PuAuAl intermetallic [No. 189] | ML-DFT (r2SCAN) | reflectivity at 633 nm 56.7 %
La12ScAl3BMo2 [R-3m] | ML-DFT (r2SCAN) | reflectivity at 633 nm 60.3 %